Crystal, Symmetry, Method, ⟨ħω_LO⟩ [meV]
Be(OAg)₂, "P-3m1, No. 164", ML-r2SCAN+rVV10 and r2SCAN, 51.3